Surrogate-model predictions

| Crystal | Functional | Remark | W_sep [J/m^2] |
|---|---|---|---|
| Fm-3m Ir2P(100) on I41/amd ScPO4(110) | ML-r2SCAN+rVV10 | this method failed a lab check: work of separation | 1.02 |
| Fm-3m TiC(100) on Fm-3m La(100) | ML-r2SCAN+rVV10 | - | 2.16 |
| film of monoclinic In₂Ge₂O₇ (110) on monoclinic YTaO₄ (010) | ML-r2SCAN+rVV10 | - | 2.29 |
| film of cubic Ni (111) on cubic C (111) | ML-r2SCAN+rVV10 | this method failed a lab check: work of separation | 5.24 |
| film of tetragonal SrGa₄ (103) on tetragonal Ta₃B₂ (111) | ML-r2SCAN+rVV10 | - | 2.84 |
| film of trigonal PtTe₂ (0001) on orthorhombic PdSi (011) | ML-r2SCAN+rVV10 | - | 1.03 |
| P4/mmm FePt(100) on P-3m1 Ge2Sb2Te5(0001) | ML-r2SCAN+rVV10 | this method failed a lab check: work of separation | 1.58 |
| film of tetragonal Nb₅Si₃ (100) on orthorhombic CsCuO (100) | ML-r2SCAN+rVV10 | this method failed a lab check: work of separation | 1.81 |
| film of rhombohedral MgAl₂Se₄ (0001) on cubic Mg₂Ge (111) | ML-r2SCAN+rVV10 | - | 0.29 |
| Fm-3m NdSe(100) on I4/mmm Gd2BiO2(001) | ML-r2SCAN+rVV10 | - | 1.76 |
| film of cubic YPt₂ (100) on cubic CaO (100) | ML-r2SCAN+rVV10 | this method failed a lab check: work of separation | 1.21 |
| film of orthorhombic TaNi₃ (100) on tetragonal In (110) | ML-r2SCAN+rVV10 | - | 2.57 |
| film of tetragonal Sr₂Nb₅O₉ (001) on cubic AgSbF₆ (100) | ML-r2SCAN+rVV10 | this method failed a lab check: work of separation | 2.89 |
| CuAu(101) on B-ended TaB2(0001) (aluminium diboride structure) | ML-r2SCAN+rVV10 | this method has passed no lab check, and failed one on pairs that react | 2.5 |
| R-3m PdCoO2(01-15) on Fm-3m NaF(100) | ML-r2SCAN+rVV10 | this method failed a lab check: work of separation | 0.51 |
| film of cubic VIr₃ (100) on tetragonal Gd₂BiO₂ (101) | ML-r2SCAN+rVV10 | - | 2.68 |